These calculated values have been blurred a little, so none is exact.

For the Lu_Hf-Lu_Hf complex in monoclinic hafnium oxide (P2₁/c, #14), the metastable (2-/-) thermodynamic transition level below the conduction band edge at the approximate DFT-HSE06 level of theory is 5.48 eV.
The entry for the Al_Hf-Ta_Hf complex in ferroelectric orthorhombic hafnium oxide (remark: some electrons of Al_Hf–Ta_Hf(-6) may be the host's own; Al_Hf–Ta_Hf(-6) may not be converged) records the approximate DFT-HSE06 metastable (7-/6-) thermodynamic transition level below the conduction band edge as 0.1 eV.
For reference, the approximate DFT-HSE06 metastable (2+/3+) thermodynamic transition level below the conduction band edge for the F_O-Vac_O complex in zinc oxide is 0.70 eV.
Within the approximate DFT-HSE06 approximation, the metastable (2-/-) thermodynamic transition level below the conduction band edge for the Fᵢ-Fᵢ complex in 4H-silicon carbide takes the value 0.9 eV.
For a system consisting of the F_O-N_O complex in hexagonal lanthanum oxide, the approximate DFT-HSE06 metastable (2-/-) thermodynamic transition level below the conduction band edge is about -0.17 eV.
Approximate DFT-HSE06 puts the metastable (2-/-) thermodynamic transition level below the conduction band edge for the C_N-Hᵢ complex in β-silicon nitride at about 2.19 eV.
